Neural-network predictions for materials that may not exist:

Formula, Space group, Method, Remark, Result
tetragonal RbMgPS4, I-4, ML-HSEsol, -, static εr 6.2
P21/c CaTiSiO5(100) on R-3 ZnPtF6(01-12), -, ML-r²SCAN+rVV10 with HSE06 band edges, -, valence band offset ΔEv (positive if lower in ZnPtF6) 0.3 eV
NaTiYO6, C2/c, ML-r2SCAN meta-GGA, -, estimated Eg 3.0 eV
orthorhombic Zr5CBi3, Immm, ML-r2SCAN meta-GGA, -, G 36 GPa
ScNi2/GaSb(001) interface, -, ML-r2SCAN meta-GGA, -, interfacial energy per unit area (γ_int) 0.3 J/m2
Si0.51Al0.49O1.13N0.42 glass, -, ML-r²SCAN+rVV10, a learned potential made the glass, density 2.9 g/cm3
HfGe on GaN(0001), -, ML-r²SCAN with HSE06 band edges, this method failed a lab check, electron barrier height 0.7 eV
cubic Ra2BiNO6, Fm-3m, ML-r2SCAN meta-GGA, -, formation energy from the elements -1.7 eV/atom